# Estimates from a network trained on simulations for known or invented materials

formula	space group	theory	average electron effective mass [m₀]
Ag1 Au1 Cl2 I2	C2/c, no. 15	ML-r²SCAN+rVV10	1.05